# Machine-learning estimates for known or invented materials (not calculations)

Calculations on Ba3Sn2PtO9 (Pnma) with ML-r2SCAN+U yield a bulk modulus of 144 GPa.
With ML-r²SCAN, we obtain for Hg7P6Br4 (P21/c) a bulk modulus of 43.7 GPa.
Calculations on OsMg₂O₆ (P4₂/mnm) with ML-r²SCAN yield a bulk modulus of 150 GPa.
With ML-r2SCAN+U, we obtain for Mn2Ti3GeO12 (Cmmm) a bulk modulus of 242 GPa.
Calculations on BaLa2TiN4 (Cmcm) with ML-r²SCAN yield a bulk modulus of 104 GPa.
Calculations on Mg₃Ti₂C (P6₃/mmc) with ML-GGA-PBEsol yield a bulk modulus of 71 GPa.
With ML-r²SCAN, we obtain for ScNi₆Cu (P4/mmm) a bulk modulus of 180 GPa.
With ML-r²SCAN, we obtain for K₃PdHg₂ (Pnma) a bulk modulus of 14.0 GPa.
Calculations on Mg₁₀Mn₂Nb₄Ge₃Ir₅ (Cm) with ML-r²SCAN yield a bulk modulus of 114 GPa.
With ML-r²SCAN, we obtain for Ag₂BeSiTe₄ (I4̄) a bulk modulus of 49.7 GPa.
With ML-r²SCAN, we obtain for ZrPd₂Pt (Cmcm) a bulk modulus of 200 GPa.
Calculations on Mg₂ScAl₈Pt₉ (P6̄m2) with ML-r²SCAN yield a bulk modulus of 156 GPa.